Approximate values from a learned model for possibly hypothetical materials

Q: What does ML-r2SCAN meta-GGA give for an amorphous SiO2–HfO2 dielectric stack incorporating a layer of Cs–Gd–O with cation fractions of 50% Cs and 50% Gd (remark: a learned potential made the glass; this method failed a lab check; the HfO2 is largely crystalline)?
A: The change in threshold voltage is -1.19 V.

Q: What does ML-r2SCAN meta-GGA give for Au2Sb3 (#194)?
A: The shear modulus G is 17 GPa.

Q: What does ML-r2SCAN meta-GGA give for CaIr2Zn9 (#141)?
A: The E_form is -0.3 eV per atom.

Task: estimate the ML-r2SCAN meta-GGA result for a (0001)-oriented V3Sn2Zn surface (#164).
Answer: surface energy σ 1.1 J/m²